At the ML-DFT-HSE06 level, C₁₄H₁₂FNO₂ (space group Pc) shows an estimated band gap of 3.90 eV.

According to ML-DD-r²SCANH with spin-orbit coupling, InSNbO7 (space group P3) has an estimated band gap of 5.65 eV.

At the ML-DFT-HSE06 level, Tl₃Y₄RbFr₈F₂₄ (space group P1) shows an estimated band gap of 5.93 eV.

At the ML-DD-r²SCANH with spin-orbit coupling level, Rb3GdBI6Cl3 (space group C2) shows an estimated band gap of 4.78 eV.

At the ML-DFT-HSE06 level, Ti₃SbSe₃ (space group P6₃/m) shows an estimated band gap of 0.00 eV.

At the ML-DFT-HSE06 level, Rh₆Ni₃Co₁₂Zr₂Hf₄ (space group P1) shows an estimated band gap of 0.00 eV.

At the ML-DFT-HSE06 level, InCd₃MgLiO₆ (space group C2/c) shows an estimated band gap of 2.34 eV.

At the ML-DFT-HSE06 level, CaZn3Se3S3 (space group Pnnm) shows an estimated band gap of 2.18 eV.

According to ML-DFT-HSE06, HgCsRb₂F₆ (space group P2₁/c) has an estimated band gap of 1.59 eV.

At the ML-GW (G0W0@r²SCAN) level, GeB₁₅Se₁₆ (space group Cm) shows an estimated band gap of 1.91 eV.

At the ML-DD-r²SCANH with spin-orbit coupling level, As2S3 (space group P63) shows an estimated band gap of 3.08 eV.

According to ML-DFT-HSE06, In2Ag2SnGeTe8 (space group I-4) has an estimated band gap of 1.02 eV.

At the ML-DFT-HSE06 level, HgCs₂Ge (space group Cmcm) shows an estimated band gap of 0.71 eV.

At the ML-DFT-HSE06 level, HgK₃Cs₃F₈ (space group R3̄m) shows an estimated band gap of 5.10 eV.

At the ML-DFT-HSE06 level, Zr₄Y₂O₁₁ (space group Cm) shows an estimated band gap of 5.56 eV.

At the ML-DFT-HSE06 level, PtSbI (space group Pmmn) shows an estimated band gap of 0.00 eV.

At the ML-DFT-HSE06 level, AgAl₂LiO₅ (space group Amm2) shows an estimated band gap of 2.18 eV.

At the ML-DFT-HSE06 level, TlGaS₂O₈F₂ (space group P2₁/c) shows an estimated band gap of 4.06 eV.

According to ML-DFT-HSE06, AuP₅ (space group Pbcn) has an estimated band gap of 0.80 eV.

According to ML-DFT-HSE06, MoK₂F₅ (space group P2₁2₁2₁) has an estimated band gap of 4.19 eV.

According to ML-DFT-HSE06, La(SH)3 (space group P63/m) has an estimated band gap of 3.46 eV.

At the ML-DFT-HSE06 level, ScKFr₂Cl₆ (space group Fm3̄m) shows an estimated band gap of 5.76 eV.

At the ML-DFT-HSE06 level, Na2Tc2AgSe8F (space group Pnma) shows an estimated band gap of 1.63 eV.

According to ML-DFT-HSE06, AgZn2BSe4 (space group I-42m) has an estimated band gap of 2.31 eV.

According to ML-DFT-HSE06, Ga₂V₈Ca₁₁O₃₄ (space group P1) has an estimated band gap of 4.72 eV.

At the ML-DFT-HSE06 level, Zn₃Sc₂Se₆O₁₈ (space group P2₁/c) shows an estimated band gap of 5.52 eV.

According to ML-DFT-HSE06, Cu3Ba3MnO8 (space group C2/m) has an estimated band gap of 2.11 eV.

According to ML-DFT-HSE06, As₂Sn₃Se₆ (space group Cmcm) has an estimated band gap of 0.04 eV.

According to ML-DFT-HSE06, C₈H₁₄O₅ (space group P2₁) has an estimated band gap of 6.87 eV.

At the ML-G0W0 with spin-orbit coupling level, LaPS₄ (space group C2/m) shows an estimated band gap of 3.76 eV.

At the ML-DFT-HSE06 level, NiMgBaF₆ (space group P3̄1c) shows an estimated band gap of 6.67 eV.

According to ML-DFT-HSE06, HgAgLaSrO₄ (space group P2/m) has an estimated band gap of 3.62 eV.